# ML estimates

With ML-r²SCAN, we obtain for Hf₃La₂O₉ (P3̄c1, #165) a modulus of rigidity (G) of 88 GPa.